{"compound": "tetragonal Sc3Au4(101) slab", "space_group": "#139", "method": "ML-r²SCAN", "γ_surf [J m⁻²]": 1.5}
{"compound": "tetragonal Ni2Pd3(105) slab", "space_group": "#123", "method": "ML-r²SCAN", "γ_surf [J m⁻²]": 1.6}
{"compound": "tetragonal BiMgPtO6(100) slab", "space_group": "#102", "method": "ML-r²SCAN", "γ_surf [J m⁻²]": 1.2}
{"compound": "cubic Nb6SnBi(201) slab", "space_group": "#200", "method": "ML-PBEsol", "γ_surf [J m⁻²]": 2.1}
{"compound": "CoReN2", "space_group": "P-6m2", "system": "(10-11) surface", "method": "ML-r²SCAN", "γ_surf [J m⁻²]": 2.0}
{"compound": "ScTaGe2", "space_group": "P2/c", "system": "(100) surface", "method": "ML-r²SCAN", "γ_surf [J m⁻²]": 1.2}
{"compound": "hexagonal AgSb(11-22) slab", "space_group": "#194", "method": "ML-r²SCAN", "γ_surf [J m⁻²]": 0.5}
{"compound": "cubic Th4C3N(110) slab", "space_group": "#221", "method": "ML-r²SCAN", "γ_surf [J m⁻²]": 1.1}